## TlZn3GaO6 (R3m, #160)
ML-DFT (r2SCAN) results
density: 7.03 g/cm³

## Ca3ZrSc6Zn10 (P4/mmm, #123)
ML-DFT (r2SCAN) results
interband ε2 (3 eV): 11.3

## Y5Ta3Zn3Ge10 (P-31m, #162)
ML-DFT (r2SCAN) results
reflectance (550 nm): 50.0 %

## Ca2CuFe4Ti3 (Ibca, #73)
ML-DFT (r2SCAN) results
universal anisotropy index: 0.41

## YLaSi2 (Pmc2_1, #26)
ML-DFT (r2SCAN) results
reflectance (550 nm): 44.3 %

## C12H14MgN4O10 (P-1, #2)
ML-r²SCAN with spin–orbit coupling results
conduction spin splitting: 0.0 meV

## Ti3NiB3 (C2/m, #12)
ML-DFT (r2SCAN) results
interband ε2 (1 eV): 35.1

## Co4NiB8Pt4Rh3 (I-4m2, #119)
ML-DFT (r2SCAN) results
highest plasma frequency: 3.60 eV

## La8FeNi2 (C2/m)
ML-DFT (r2SCAN) results
absorption of a small sphere in water (400 to 700 nm): 16.1 μm²/μm³

## Sc2NiPtGa4 (Amm2, #38)
ML-DFT (r2SCAN) results
cohesive energy: 4.52 eV/atom

## Sr3Al2P4 (C2/c, #15), hydrogen at an interstitial site, in the growth environment that most promotes this defect
ML-r²SCAN with HSE06 band edges results
remark: further charges may be stable
formation energy with Fermi level at valence band top (charge -1): 2.35 eV

## Sr3Ti2O7 (I4/mmm, #139), 300 K
ML-r²SCAN+U results
frequency below which heat is carried (90%): 367 cm-1

## SmScS2 (R-3m, #166)
ML-DFT (r2SCAN) results
density: 5.29 g/cm³

## Ti3V2Cr3S16 (Imm2, #44)
ML-r²SCAN+rVV10 results
Debye temperature: 347 K

## Y2MnHfO6 (P2_1/c, #14), 300 K
ML-r²SCAN+U results
frequency below which heat is carried (50%): 55.8 cm-1

## Ga2SiO5 (Pnma)
ML-DFT (r2SCAN) results
electron polaron binding: 125 meV

## CuAl2PS2 (I-4m2), (100) surface, from the bulk band edges
ML-hybrid DFT (HSE06) results
electron affinity: 3.56 eV

## LaCdO2 (C2/m, #12)
ML-r²SCAN shifted to the HSE06 gap results
estimated onset above band gap: 0.415 eV

## Au8GaGe2 (C2/m, #12)
ML-DFT (r2SCAN) results
interband ε2 (5 eV): 5.25

## La7W2Bi3 (P-6m2, #187)
ML-r²SCAN+rVV10 results
states at Fermi level with spin-orbit coupling: 0.71 per eV per atom

## Ca3Hf4MgSc8O4 (P2_1/c, #14)
ML-DFT (r2SCAN) results
lowest plasma frequency: 0.98 eV

## P6_1 In2Se3 (10-10) on R-3m NaYS2 (0001)
ML-r²SCAN+rVV10 with HSE06 band edges results
conduction offset (film less substrate): -1.28 eV

## TaMn2SeS3 (P3m1, #156)
ML-DFT (r2SCAN) results
Young's modulus: 49.0 GPa

## Ga5BS4 (I4/m)
ML-DFT (r2SCAN) results
reflectance (dip in reflectance): 34.8 %

## Mg2GaAsO6 (R3)
ML-HSEsol results
volume: 9.42 Å³/atom

## (010) ZrO2 surface (C2/m, #12)
ML-DFT (r2SCAN) results
filled surface states above valence top: 0.482 eV

## MnSb2SiO6 (P-1)
ML-r²SCAN+U and PBEsol+U results
birefringence: 0.163

## KAgSnS2 (Pnma, #62), hydrogen at an interstitial site
ML-r²SCAN+rVV10, against HSE06's band edges results
defect's deepest level, from the nearer band edge: 0.87 eV

## TlP7 (Pbcm, #57)
ML-r²SCAN+rVV10 and r²SCAN results
total infrared intensity: 506 km/mol

## Na2CdSiSe2S2 (Fmm2, #42)
ML-DFT (r2SCAN) results
electron density of states mass: 0.28 m_e

## ZnCrP3H2O11 (P-3m1, #164)
ML-r²SCAN+U+rVV10 results
hole mass (in the ab plane): 5.8 m_e

## GaRuW (P6_3cm, #185)
ML-DFT (r2SCAN) results
resistivity times mean free path: 12.5 ×10⁻¹⁶ Ω m²